Neural-network predictions for real and hypothetical materials:

crystal; symmetry; functional; Weiss temperature [K]
Pt6FeIn2; P-62m, no. 189; ML-r2SCAN; 250